formula	symmetry	system	method	result
ordered LaPd2As0.5P1.5	P-4m2	-	ML-r²SCAN	RMS Fermi velocity 5.7 ×10⁵ m/s
Ba2Au6CdGe	C2/m	-	ML-r²SCAN	N(E_F) with SOC 0.35 per eV per atom
LuZn3N3	P63/mmc	at 300 K	ML-r²SCAN	median heat-carrier MFP 17 nm
SrCuS2	P6/mmm	-	ML-r2SCAN+U	calculated density 3.8 g/cm³